Estimated by a model fitted to DFT

According to ML-predicted r²SCAN+rVV10, the interface between Sb(0001) and Ru-terminated RuSi(111) (remark: this method has passed no lab check, and failed one on pairs that react) has an interfacial work of separation of 1.92 J/m^2.
At the ML-predicted r²SCAN+rVV10 level, Ir(001) on TiSi2(010) (C49 structure) (remark: this method has passed no lab check, and failed one on pairs that react) shows an interfacial work of separation of 5.18 J/m^2.
According to ML-predicted r²SCAN+rVV10, a bcc Li(110)/cubic BN(111)A stack (remark: this method failed a lab check: work of separation) has an interfacial work of separation of 2.27 J/m^2.
At the ML-predicted r²SCAN+rVV10 level, P42/mnm Ti2N(110) on Ibam V6Si5(011) shows an interfacial work of separation of 4.49 J/m^2.
At the ML-predicted r²SCAN+rVV10 level, Cmcm V2B3(111) on R-3m SrSn2As2(0001) shows an interfacial work of separation of 1.11 J/m^2.
At the ML-predicted r²SCAN+rVV10 level, Os(0001) on YB2(10−11) (aluminium diboride structure) (remark: this method has passed no lab check, and failed one on pairs that react) shows an interfacial work of separation of 4.08 J/m^2.
At the ML-predicted r²SCAN+rVV10 level, P63/mmc Os(10-10) on Fm-3m Li2S(110) (remark: this method failed a lab check: work of separation) shows an interfacial work of separation of 1.4 J/m^2.
According to ML-predicted r²SCAN+rVV10, P21/c Sr2B2O5(001) on P63mc ZnO(10-10) has an interfacial work of separation of 1.51 J/m^2.
At the ML-predicted r²SCAN+rVV10 level, a hexagonal Ta2AlC(0001)/orthorhombic CaAg(010) stack shows an interfacial work of separation of 2.24 J/m^2.
According to ML-predicted r²SCAN+rVV10, a cubic Laves phase HfMo2(110)/rhombohedral Y2C(10-14) stack has an interfacial work of separation of 2.9 J/m^2.
At the ML-predicted r²SCAN+rVV10 level, Pnma Ru2Si(001) on P63cm GdInO3(11-20) (remark: this method failed a lab check: work of separation) shows an interfacial work of separation of 1.83 J/m^2.
According to ML-predicted r²SCAN+rVV10, Ibam Ti6Ge5(010) on Fm-3m Co(100) has an interfacial work of separation of 3.88 J/m^2.